Ba5Ge8O21 [C2/c], v_Ba migration, ion charge: 2, path: the easiest by ML-r2SCAN on a learned potential's paths => migration barrier 1.24 eV
CO5PrPu [P63/mmc] by ML-r2SCAN => hole mass 33 m_e
Ac2MgSi2Ru [Pmmn] by ML-r2SCAN => resistivity at 300 K 95 μΩ cm
Na2O4W [Pmn21], (010) surface plane, from the bulk band edges by ML-HSE06 => ionization potential 7.72 eV
Hf2B2O7 [Pnma], (010) surface, from the bulk band edges by ML-HSE06 => ionization potential 8.54 eV
glassy La51Se49 by ML-r2SCAN+rVV10 (remark: a learned potential made the glass) => formation energy -1.81 eV/atom
F7LuZr [P21], interstitial fluorine diffusion, ion charge: -1, path: the easiest by ML-r2SCAN on a learned potential's paths => migration barrier 0.47 eV
monoclinic GdNbO4 (110)/cubic ZnS (110), fit 2 by ML-r2SCAN+rVV10 (remark: this method failed a lab check) => work of separation 0.84 J/m²
C4H17N11 [P21/m] by ML-HSE06 => estimated band gap 5.97 eV
In5TiZr6 [P2/m], (14-1) surface plane by an ML model of the study of adsorption in HSE06 (starting from r2SCAN's structures) => adsorption energy of HCOO by HSE06 -3.50 eV
YRh5/AlN (000-1) metal-semiconductor junction by ML-r2SCAN => interface energy 1.00 J/m²
amorphous Zr56Ta32Ti12 oxide by ML-r2SCAN+rVV10 (remark: a learned potential made the glass) => density 6.23 g/cm³
Li2Pd(OH)6·2H2O [P21/c], (001) surface plane, from the bulk band edges by ML-r2SCAN => ionization potential 5.79 eV
AuF6Y [C2/m] by ML-r2SCAN0 => static dielectric constant 5.51
Ti2Ni5Pt5Rh3 [P-3m1] by ML-r2SCAN => formation energy -0.41 eV per atom
C2TcY2 [Pnma] by ML-r2SCAN, quasi-harmonic to first order => mean linear thermal expansion at 300 K by r2SCAN 6.7 10⁻⁶/K
interface of AlSb with InxGa1−xSb (x = 0.125), pseudomorphic on InP(001) by ML-HSE06 with spin–orbit coupling (remark: this method failed a lab check) => electron barrier from the first layer into the second -0.06 eV
glassy Ge19Si81 by ML-r2SCAN with HSE06's shift (remark: a learned potential made the glass; this method failed a lab check) => estimated Tauc gap 1.27 eV
Ni2AgCd [Fdd2] by ML-r2SCAN, quasi-harmonic to first order => mean linear thermal expansion at 300 K by r2SCAN 16.6 10⁻⁶/K
cubic RuAl (111) on cubic Hg3S2Cl2 (100) by ML-r2SCAN+rVV10 with HSE06 band edges (remark: this method failed a lab check) => electron barrier 0.62 eV
Mg4RhAg2 [R-3m] by ML-r2SCAN => estimated band gap 0.00 eV
AsLiZn [P4/nmm] by ML-r2SCAN => estimated band gap 1.04 eV
BiMgW8 [I4mm] by ML-r2SCAN+rVV10 => estimated band gap 0.00 eV
SrCl2·2H2O [C2/c], at 300 K by ML-r2SCAN => isotopically pure lattice thermal conductivity 1.57 W/(m K)
CaClCuO2 [Cmcm] by ML-r2SCAN => mean electron effective mass 1.60 electron masses
S2Si [P21/c], nitrogen atom occupying a silicon lattice site (NSi) by ML-HSE06 (remark: further charges may be stable) => transition level above valence band (+1/0) 1.35 eV
interface of GaAs with In0.375Ga0.625As0.125P0.875, pseudomorphic on GaAs(001) by ML-HSE06 with spin–orbit coupling (remark: this method failed a lab check) => hole barrier from the first layer into the second 0.36 eV
monolayer InSe on TiN(110) by ML-r2SCAN+rVV10 => unrelaxed work of separation 2.42 J/m²
YSF [P4/nmm], at 300 K by ML-r2SCAN => isotopically pure lattice thermal conductivity 5.6 W/(m K)
NbNi3P3 [Pbam], (010) surface plane by ML-r2SCAN => surface energy 1.22 J/m²
β-AlGaO3/β-Al0.75Ga1.25O3 on β-Al0.25In0.5Ga1.25O3(−201) by an ML model of a dielectric-dependent hybrid with spin–orbit coupling (remark: this method failed a lab check) => hole barrier from the first layer into the second -0.06 eV
LiN2Ti3 [P63/mmc] by ML-PBEsol => bulk modulus 122 GPa